Learned estimates of DFT results (not calculations):

formula  symmetry  functional  remark  result
amorphous Ge21S36Te43  -  an ML model of a learned potential  -  density 4.2 g/cm³
Ga2Co2Bi6O15  R3  ML-r²SCAN  -  bulk modulus 90 GPa
cesium barium neptunium oxide CsBa2NpO5  No. 71  ML-r²SCAN  -  mean electron effective mass 11 electron masses
ML PtS2 on a Td-MoTe2 electrode  -  ML-r2SCAN+rVV10  -  unrelaxed work of separation 0.3 J/m²
Ge3Ni3Al2  P4/mmm  ML-r2SCAN, quasi-harmonic to first order  -  mean linear thermal expansion at 300 K by r2SCAN 15 10⁻⁶/K
V-Rh-Ir compound V4Rh5Ir  No. 194  ML-r²SCAN  -  formation energy -0.4 eV per atom
Y3Pt on amorphous Al2O3 with 2 O/nm² between them  -  ML-r²SCAN  a learned potential made the glass; this method failed a lab check  effective work function 3.3 eV
Ba2SnO4(001) [I4/mmm]/V2Se9(110) [C2/c] heterojunction  -  ML-r2SCAN+rVV10 with HSE06 band edges  -  valence offset (film less substrate) -1.0 eV
CsBaLi2SnAs3  No. 2  ML-r²SCAN  -  mean electron effective mass 0.7 electron masses
zinc-zirconium-copper-silicon glass (37 at.% Zn, 20 at.% Zr, 19 at.% Cu and 24 at.% Si)  -  ML-r²SCAN  a learned potential made the glass  density 6.6 g/cm³
Co(0001) on HfSi2(101) (C49 structure)  -  ML-r2SCAN+rVV10  this method failed a lab check  work of separation 3.7 J/m²
Hf2Mg4Al2O  Fm-3m  ML-r²SCAN  -  mean linear thermal expansion at 300 K 13 ppm/K